Approximate values: calculated results with some random noise added.

For F on O's site next to N on O's site in cubic Sc2O3 (Ia-3), approximate HSE06 gives the Eb for neutral pair from neutral constituents (isolated defects minus complex) as 3.1 eV.
This section concerns P replacing Ge or Si at the interface between Ge and the Si(110) substrate (incorporated dose: 0.8x10^14 at/cm2), whose segregation energy from bulk Si in approximate r²SCAN is about -0.01 eV.
For reference, the approximate r2SCAN+rVV10 with HSE06 band edges CBO (film relative to the substrate) for F-43m ZnS(100) on P63mc BeO(10-10) is about -2.8 eV.
Density functional theory with approximate r²SCAN puts the E_seg (relative to bulk Si0.5Ge0.5) for As substituting for Ge or Si at the Si0.5Ge0.5/Si(111) heterointerface (incorporated dose: 1.95x10^14 at/cm2) (remark: the alloy is an ordered stand-in) at about -0.03 eV.
What does approximate r²SCAN give for the ΔE (substituting for Ga in bulk In0.25Ga0.75N, relative to the main interface site) of Sc incorporated on Ga or In sites at the In0.25Ga0.75N/GaN(0001) heterojunction interface (incorporated dose: 2.85x10^14 at/cm2) (remark: a nearly equal site gives another shift)? 0.17 eV.
Approximate r2SCAN with HSE06 band edges predicts the hole Schottky barrier for the YPt2/In2AsP(110) contact (remark: this method failed its lab check) to be 1.18 eV.
Based on approximate HSE06, the highest solute-jump saddle-point energy Esp for vacancy-assisted diffusion of substitutional Ge on In sites in cubic In2O3 (Ia-3, #206, bixbyite, charge state -2) is estimated at about 2.4 eV.
Result for Ba on c-BN(110) (remark: this method failed its lab check), approximate r2SCAN with HSE06 band edges level, hole Schottky barrier: 4.09 eV.
Approximate r2SCAN (VASP, relaxed) | gallium replacing silicon at site 2 (surrounded by 1 Ge and 3 Si) in atomic layer 3 of sample 4 of an amorphous Ti0.33(Si,Ge)0.67 contact on Si0.5Ge0.5 | energy change on segregation from the bulk | -0.6 eV
With approximate HSE06, the charge-state transition level (0/-) under the CBM for the point defect Zn(Sn) in rutile SnO2 (P42/mnm, #136) is about 1.97 eV.
This section concerns interstitial Zr diffusion in tetragonal SnO2 (P42/mnm, #136, rutile, charge state +4), whose activation barrier for 3D migration (upper bound) in approximate r²SCAN is about 1.6 eV.
The approximate r²SCAN data give the upper limit on E_mig for (1 0 0) in-plane diffusion for C migration by the vacancy mechanism in Si2N2O (Cmc21, orthorhombic, on N's site, paired with a vacancy of N, charge 0) as 5.1 eV.
The approximate r2SCAN+rVV10 with HSE06 band edges prediction for the VBO (film relative to the substrate) of orthorhombic ZnSb(001) on a 6H SiC(10-10) substrate is 0.85 eV.
The approximate HSE06 result for the charge-state transition level (+/0) under the CBM of the (N(i)–Fe(Ga)) defect complex in hexagonal GaN is 0.9 eV.
System: Fm-3m LaTe(100) on I4/mmm SrO2(001) (remark: this method failed a lab check: work of separation); functional: approximate r2SCAN+rVV10; work of separation per unit area: about 2.88 J m-2.
Using approximate HSE06, we find that the metastable charge-state transition level (5+/4+) referenced to the VBM for the (Zr(In)–C(O)) defect complex in c-In2O3 (remark: the host may rearrange around C_O–Zr_In(+5); C_O–Zr_In(+5) may not be converged) is 1.52 eV.
In approximate HSE06, the charge-state transition level (-/2-) referenced to the VBM associated with the point defect V(Si) in zinc-blende Si0.5Ge0.5 (F-43m, #216, ordered alloy structure) is 1.21 eV.
The approximate r2SCAN+rVV10 with HSE06 band edges functional places the CBO (top layer relative to the bottom layer) for MoSi2N4 on GaS at 0.10 eV.
